Values estimated by a neural network for real and hypothetical materials (not simulated directly)

With ML-r2SCAN and r2SCAN+rVV10, we obtain for MgSeAsAl in I212121 an optical permittivity ε_opt of 5.97.